Calculated results with some random noise added

## 4H-silicon carbide, C–Sc complex (C_Si–Sc_Si)
approximate HSE06 hybrid DFT results
complex binding energy (positive = bound) for C_Si× + Sc_Si× + h⁺ -> (C_Si-Sc_Si)•: 0.94 eV